A fitted model's guesses for possibly hypothetical materials (not simulated directly):

Calculations on the (11-20) surface of rhombohedral MnAs2Se4 [No. 166] with ML-r²SCAN+rVV10 yield a valence band maximum below the vacuum level of 5.09 eV. Calculations on a ZnCdTe (Zn content 31.25%)/CdTe heterostructure on a (001) CdTe substrate with ML-HSE06 + spin-orbit coupling (remark: this method failed a lab check) yield a VBM of Zn0.3125Cd0.6875Te relative to CdTe of 0.06 eV. With ML-r²SCAN+D4, we obtain for a neutral S-site vacancy in orthorhombic BiSbS3 [No. 62] (S-rich) a defect formation energy of 1.71 eV. Calculations on triclinic Hf3Ag4S8 [No. 2] with ML-vdW-DF-cx yield a heat of formation of -0.97 eV/atom.